Estimated by a model fitted to DFT

1. tetragonal CuAl₂(211)/cubic La(111) interface: surrogate r²SCAN+rVV10 work of separation 2.62 J/m²